Machine-learning estimates, not calculations

With surrogate HSE06, we obtain for Si occupying one Ga site in the first coordination shell of the N monovacancy in wurtzite GaN (remark: shallow levels aren't counted) a +4/+2 charge-state transition energy above the VBM of 0.1 eV.
With ML-HSE06, we obtain for a nearest-neighbor pair of a gallium interstitial and a titanium atom occupying a gallium site in β-Ga2O3 (remark: shallow levels aren't counted) a ε(+3/+1) − E_V of 3.63 eV.
Calculations on the nearest-neighbour configuration of a single O interstitial and Na occupying one In site in bixbyite In2O3 with ML-predicted HSE06 (remark: shallow levels aren't counted) yield a -1/-2 level, VBM-referenced of 2.21 eV.
With ML-estimated HSE06, we obtain for Sr on Mg's site next to interstitial C in MgO (Fm-3m) (remark: shallow levels aren't counted) a 0/-1 thermodynamic level (from VBM) of 4.63 eV.